Estimates for ideal, clean interfaces

Calculations on P-31c Ti6O(0001) on I41md TaP(101) with ML-estimated r2SCAN+rVV10 yield a work of separation of 4.7 J/m².
Calculations on Ti3InN (110) on PtP2 (100) with ML-estimated r2SCAN+rVV10 (remark: this method failed a lab check: work of separation) yield a work of separation of 3.9 J/m².
Calculations on Ta2GaC (0001) on Nb2GaC (0001) with ML-estimated r2SCAN+rVV10 yield a work of separation of 6.2 J/m².
With ML-estimated r2SCAN+rVV10, we obtain for LaZn (100) on ScGe (111) a work of separation of 2 J/m².
Calculations on Co2MnGe (111) on DyH2 (111) with ML-estimated r2SCAN+rVV10 yield a work of separation of 2.6 J/m².
With ML-estimated r2SCAN+rVV10, we obtain for CrB4 (101) on ScB2 (11-20) a work of separation of 4.2 J/m².
With ML-estimated r2SCAN+rVV10, we obtain for Fm-3m Ir(110) on I4/m CsAgO(110) (remark: this method failed a lab check: work of separation) a work of separation of 1.1 J/m².
Calculations on MoB (001) on NaErS2 (10-14) with ML-estimated r2SCAN+rVV10 (remark: this method failed a lab check: work of separation) yield a work of separation of 1 J/m².
Calculations on Cu3Al (001) on SrCuAs (0001) with ML-estimated r2SCAN+rVV10 (remark: this method failed a lab check: work of separation) yield a work of separation of 1.1 J/m².
With ML-estimated r2SCAN+rVV10, we obtain for Li2PdO2 (011) on ZnTiO3 (10-14) a work of separation of 0.8 J/m².
With ML-estimated r2SCAN+rVV10, we obtain for In (101) on a rutile-structured GeO2 (110) substrate (remark: this method failed a lab check: a work of adhesion's change between two substrates) a work of separation of 0.9 J/m².
With ML-estimated r2SCAN+rVV10, we obtain for R-3m HgIn(10-14) on Fm-3m Al(110) a work of separation of 1.3 J/m².
With ML-estimated r2SCAN+rVV10, we obtain for hexagonal NbN (10-10) on AlSb (110) (remark: this method failed a lab check: work of separation) a work of separation of 1.4 J/m².
With ML-estimated r2SCAN+rVV10, we obtain for ZrTe3 (001) on ZrAl3 (001) a work of separation of 1.2 J/m².
With ML-estimated r2SCAN+rVV10, we obtain for Fm-3m Rh(111) on Fm-3m Xe(111) (remark: this method failed a lab check: work of separation) a work of separation of 0.3 J/m².
Calculations on YNi2 (110) on Hf3Te2 (001) with ML-estimated r2SCAN+rVV10 yield a work of separation of 1.6 J/m².
With ML-estimated r2SCAN+rVV10, we obtain for Mg (0001) on a MgTiO3 (0001) substrate (remark: this method failed a lab check: a work of adhesion's change between two substrates) a work of separation of 0.7 J/m².
With ML-estimated r2SCAN+rVV10, we obtain for NaI (110) on BaTe (100) a work of separation of 0.3 J/m².
With ML-estimated r2SCAN+rVV10, we obtain for TaB2 (0001) on NbGa3 (001) a work of separation of 4.9 J/m².
With ML-estimated r2SCAN+rVV10, we obtain for Be (0001) on InP (110) (remark: this method failed a lab check: work of separation) a work of separation of 1.2 J/m².
Calculations on Fdd2 Ag2O3(010) on I-4 Cu2ZnSnS4(001) with ML-estimated r2SCAN+rVV10 yield a work of separation of 2.1 J/m².
With ML-estimated r2SCAN+rVV10, we obtain for CuAu (001) on monoclinic MoO2 (100) a work of separation of 1.9 J/m².
With ML-estimated r2SCAN+rVV10, we obtain for Li (111) on Rh2P (111) a work of separation of 2.4 J/m².
Calculations on P6/mmm NbB2(11-20) on Pcca BiGaO3(010) with ML-estimated r2SCAN+rVV10 (remark: this method failed a lab check: work of separation) yield a work of separation of 0.8 J/m².
Calculations on TiSe2 (0001) on YPt2 (111) with ML-estimated r2SCAN+rVV10 yield a work of separation of 1.9 J/m².
With ML-estimated r2SCAN+rVV10, we obtain for Fe (110) on Re (10-11) a work of separation of 5.3 J/m².
Calculations on FeAl3Si2 (110) on RbSmSe2 (10-14) with ML-estimated r2SCAN+rVV10 (remark: this method failed a lab check: work of separation) yield a work of separation of 0.9 J/m².
With ML-estimated r2SCAN+rVV10, we obtain for Fm-3m Co2FeAl(111) on P6/mmm YSi2(10-10) a work of separation of 4.1 J/m².
With ML-estimated r2SCAN+rVV10, we obtain for Bi (01-12) on InGaO3 (10-12) (remark: this method failed a lab check: work of separation) a work of separation of 0.9 J/m².
With ML-estimated r2SCAN+rVV10, we obtain for HfN (100) on BaSnO3 (100) (remark: this method failed a lab check: work of separation) a work of separation of 2.9 J/m².
With ML-estimated r2SCAN+rVV10, we obtain for CaTiO3 (100) on trigonal Si3N4 (10-10) a work of separation of 3.4 J/m².
With ML-estimated r2SCAN+rVV10, we obtain for YZn (100) on Nb4N5 (001) a work of separation of 3.4 J/m².